Estimates, from a fitted model

Columns: ML-estimated fundamental band gap [eV]; ML-estimated room-temperature thermal conductivity [W/(m K)]
CrCoAsO6 is 1.46 4.3
Nd2Ce2N2O3 is 1.59 2.1
Mn2GaN4 is 1.30 13
Zr0.92P0.08Se2 is 1.05 3.8
CdN0.15Bi0.85BrO2 is 2.95 0.9
Sr4Ca2Mo2S14Pt is 1.70 0.9
Li3AlAs0.25P1.75 is 2.39 4.0
K2TiAg2S4 is 2.29 0.8
KCeS3 is 2.24 1.6
WS0.16Se1.84 is 1.65 22
Ga(LuS2)3 is 2.90 2.1
Fe0.2Cu0.8Cr2S4 is 0.79 2.5
ErKTe3Zn is 1.75 1.0
WRe0.001S1.999 is 2.04 120
Cu1.8432Co0.0768O0.78Al0.3 is 1.65 4.7
Ba0.7Mg0.3Se is 3.07 1.3